Neural-network predictions for known or invented materials (not calculations).

At the ML-r²SCAN with hybrid band edges level, a-Ti0.8Y0.2O1.9 on silicon (remark: a learned potential made the glass; this method failed a lab check) shows an electron barrier height of 0.26 eV. At the ML-r²SCAN with hybrid band edges level, a-Sc0.5Si0.5O1.07N0.46 on 4H-SiC (remark: a learned potential made the glass; this method failed a lab check) shows an electron barrier height of 1.31 eV. According to ML-r²SCAN with hybrid band edges, amorphous Al0.6Ge0.4O1.24N0.31 on GaN (remark: a learned potential made the glass; this method failed a lab check) has an electron barrier height of 1.57 eV. At the ML-r²SCAN with hybrid band edges level, amorphous Sc0.7Zr0.3O1N0.43 on monolayer MoS2 (remark: a learned potential made the glass; this method failed a lab check) shows an electron barrier height of 2.09 eV. At the ML-r²SCAN with hybrid band edges level, a-Hf0.6Sc0.4O1.8 on gallium arsenide (remark: a learned potential made the glass; this method failed a lab check) shows an electron barrier height of 2.07 eV. According to ML-r²SCAN with hybrid band edges, amorphous Zn0.7Ti0.3O1.65 on GaN (remark: a learned potential made the glass; this method failed a lab check) has an electron barrier height of 0.93 eV. At the ML-r²SCAN with hybrid band edges level, a-Si0.7Po0.3O1.71N0.19 on 4H-SiC (remark: a learned potential made the glass; this method failed a lab check) shows an electron barrier height of 1.21 eV. At the ML-r²SCAN with hybrid band edges level, a-Tm0.7La0.3O1.29P0.14 on gallium nitride (remark: a learned potential made the glass; this method failed a lab check; 4f levels left out) shows an electron barrier height of 1.58 eV. At the ML-r²SCAN with hybrid band edges level, a-Si0.9Al0.1N1.3 on InGaP2 (remark: a learned potential made the glass; this method failed a lab check) shows an electron barrier height of 1.97 eV. At the ML-r²SCAN with hybrid band edges level, a-Er2Zr2O7 on 4H-SiC (remark: a learned potential made the glass; this method failed a lab check; 4f levels left out) shows an electron barrier height of 0.28 eV. At the ML-r²SCAN with hybrid band edges level, a-Ta0.6Er0.4O2.1 on indium arsenide (remark: a learned potential made the glass; this method failed a lab check; 4f levels left out) shows an electron barrier height of 2.99 eV. At the ML-r²SCAN with hybrid band edges level, a-B2Hf2O7 on Ge7Sn (remark: a learned potential made the glass; this method failed a lab check) shows an electron barrier height of 3.63 eV. At the ML-r²SCAN with hybrid band edges level, a-La0.6Ti0.4O1.24N0.31 on 4H-SiC (remark: a learned potential made the glass; this method failed a lab check) shows an electron barrier height of -0.05 eV. At the ML-r²SCAN with hybrid band edges level, a-Sm0.8Dy0.2O1.5 on gallium nitride (remark: a learned potential made the glass; this method failed a lab check; 4f levels left out) shows an electron barrier height of 1.20 eV. According to ML-r²SCAN with hybrid band edges, a-Ga0.9Hf0.1O1.13N0.28 on germanium (remark: a learned potential made the glass; this method failed a lab check) has an electron barrier height of 0.51 eV. According to ML-r²SCAN with hybrid band edges, a-TaO1.82N0.45 on 3C-SiC (remark: a learned potential made the glass; this method failed a lab check) has an electron barrier height of 0.94 eV. According to ML-r²SCAN with hybrid band edges, a-MgO on In2AsP (remark: a learned potential made the glass; this method failed a lab check) has an electron barrier height of 2.48 eV. According to ML-r²SCAN with hybrid band edges, a-Ga2O3 on In2AsP (remark: a learned potential made the glass; this method failed a lab check) has an electron barrier height of 0.82 eV. According to ML-r²SCAN with hybrid band edges, amorphous Sn0.7La0.3O1.59N0.18 on monolayer WSe2 (remark: a learned potential made the glass; this method failed a lab check) has an electron barrier height of -0.41 eV. According to ML-r²SCAN with hybrid band edges, a-Ti0.6Si0.4O2 on germanium (remark: a learned potential made the glass; this method failed a lab check) has an electron barrier height of 1.85 eV. According to ML-r²SCAN with hybrid band edges, a-Nb0.8Mg0.2O1.6N0.4 on gallium nitride (remark: a learned potential made the glass; this method failed a lab check) has an electron barrier height of 0.47 eV. According to ML-r²SCAN with hybrid band edges, a-PTaO5 on gallium nitride (remark: a learned potential made the glass; this method failed a lab check) has an electron barrier height of 2.06 eV. According to ML-r²SCAN with hybrid band edges, amorphous Ho0.6Al0.4O1.5 on monolayer MoS2 (remark: a learned potential made the glass; this method failed a lab check; 4f levels left out) has an electron barrier height of 3.22 eV. According to ML-r²SCAN with hybrid band edges, a-TmHoO3 on monolayer molybdenum disulfide (remark: a learned potential made the glass; this method failed a lab check; 4f levels left out) has an electron barrier height of 3.32 eV. According to ML-r²SCAN with hybrid band edges, amorphous Hf0.6Tb0.4O1.8 on 4H-SiC (remark: a learned potential made the glass; this method failed a lab check; 4f levels left out) has an electron barrier height of 0.54 eV. According to ML-r²SCAN with hybrid band edges, amorphous Ca0.8Nb0.2O1.8N0.2 on 4H-SiC (remark: a learned potential made the glass; this method failed a lab check) has an electron barrier height of -0.20 eV. At the ML-r²SCAN with hybrid band edges level, a-Ti0.8V0.2O1.8N0.2 on gallium nitride (remark: a learned potential made the glass; this method failed a lab check) shows an electron barrier height of 0.43 eV. At the ML-r²SCAN with hybrid band edges level, a-Tm0.7Ti0.3O1.65 on monolayer tungsten diselenide (remark: a learned potential made the glass; this method failed a lab check; 4f levels left out) shows an electron barrier height of 1.80 eV. According to ML-r²SCAN with hybrid band edges, amorphous Al0.5Ta0.5O1.22N0.52 on InAs (remark: a learned potential made the glass; this method failed a lab check) has an electron barrier height of 2.43 eV. According to ML-r²SCAN with hybrid band edges, amorphous LaNbO4 on GaN (remark: a learned potential made the glass; this method failed a lab check) has an electron barrier height of 1.39 eV. At the ML-r²SCAN with hybrid band edges level, amorphous Pr0.9Ti0.1O0.94N0.4 on Ge (remark: a learned potential made the glass; this method failed a lab check; 4f levels left out) shows an electron barrier height of 1.64 eV. At the ML-r²SCAN with hybrid band edges level, a-Sc0.8Nb0.2O1.7 on 4H-SiC (remark: a learned potential made the glass; this method failed a lab check) shows an electron barrier height of 0.11 eV.